Estimates, from a fitted model

Each compound, then its ML-estimated lattice constant a [Angstrom]
CdSiPd₅ (space group P4/mmm, no. 123) = 3.989
BeSb₄Si₂Zn (space group I4̄, no. 82) = 5.893
CuSc₆Te₂ (space group P6̄2m, no. 189) = 7.68
RuY₄B₁₃ (space group P4/mnc, no. 128) = 7.91
RbCaCl3 (space group Pm-3m) = 5.333
Ca₄Br₆O (space group P6₃mc, no. 186) = 9.14
CaAl2H2 (space group P-3m1) = 4.167
Cu₃Mn₄BaO₁₂ (space group Im3̄, no. 204) = 7.21
Rb0.01Ba0.99F2 (space group Fm-3m) = 6.32
SnNi₂La (space group Fm3̄m, no. 225) = 5.517
Sc4Ru7P6 (space group Im-3m) = 7.91
TaNb₃Br₆ (space group Pa3̄, no. 205) = 10.35
In1.72As0.182P0.078S3 (space group P-3m1) = 7.40
elpasolite LuNaCs₂F₆ = 8.98
AlErP₂ (space group P4/nmm, no. 129) = 5.087
AgAl₂Se₃I (space group F4̄3m, no. 216) = 6.38
LaGe2P2 (space group I4/mmm) = 5.472
Fe₁₁TaY (space group I4/mmm, no. 139) = 8.97